Estimates, from a fitted model

ML-estimated lattice constant c [angstroms]:
rhombohedral V8Al41 (R-3, No. 148) | 9.43
tetragonal TaAs0.0083P0.8217 (I41md, No. 109) | 6.17
P-62c YbAlAu | 5.47
P4/nmm CeCuN2 | 8.69
R-3c LaSr3RhO6 | 12.19
tetragonal PrYbS2O (P4/nmm, No. 129) | 11.45
P-6 Tb2Ca3Cu9P7 | 3.980